C7H4Se3 (C2/c, #15) was studied in ML-r2SCAN+rVV10 shifted to the HSE06 gap, where its long-wavelength refractive-index anisotropy equals 0.56.

Within ML-r2SCAN+rVV10 shifted to the HSE06 gap, AcBrFI (R3m, #160) is found to have a long-wavelength refractive-index anisotropy of 0.0257.

As2S8Si2Zn (C2/c, #15) was studied in ML-r2SCAN+U shifted to the HSE06 gap, where its long-wavelength refractive-index anisotropy equals 0.173.

Cl7Cr3S (P3m1, #156) was studied in ML-r2SCAN+U+rVV10 shifted to the HSE06 gap, where its long-wavelength refractive-index anisotropy equals 0.141.

Within ML-r2SCAN+rVV10 shifted to the HSE06 gap, H10N10O2S2Se (P-1, #2) is found to have a long-wavelength refractive-index anisotropy of 0.237.

Within ML-r2SCAN+rVV10 shifted to the HSE06 gap, Cl2FHRb4 (P2/m, #10) is found to have a long-wavelength refractive-index anisotropy of 0.0066.

Within ML-r2SCAN shifted to the HSE06 gap + SOC, BrCaGaO2 (P21/m, #11) is found to have a long-wavelength refractive-index anisotropy of 0.054.

Within ML-r2SCAN+rVV10 shifted to the HSE06 gap, Y2CuScTe5 (Cmc21) is found to have a long-wavelength refractive-index anisotropy of 0.113.

PH16C16NClO6 (P-1, #2) was studied in ML-r2SCAN+rVV10 shifted to the HSE06 gap, where its long-wavelength refractive-index anisotropy equals 0.38.

CuNaPuS3 (Cmcm, #63) was studied in ML-r2SCAN+rVV10 shifted to the HSE06 gap, where its long-wavelength refractive-index anisotropy equals 0.67.

Within ML-r2SCAN shifted to the HSE06 gap, I6K2O18Ti (R-3, #148) is found to have a long-wavelength refractive-index anisotropy of 0.045.

Li4MgSe6Si2 (C2, #5) was studied in ML-r2SCAN shifted to the HSE06 gap, where its long-wavelength refractive-index anisotropy equals 0.090.